Surrogate-model predictions

* SiC₂N₄ (111) (Pn3̄m)/CdAs₂ (100) (I4₁22) junction: ML-predicted r²SCAN+rVV10 work of separation 1 J/m²
* Pm-3m SrMg(100) on P63/mmc NbSe2(0001): ML-predicted r²SCAN+rVV10 work of separation 2.1 J/m²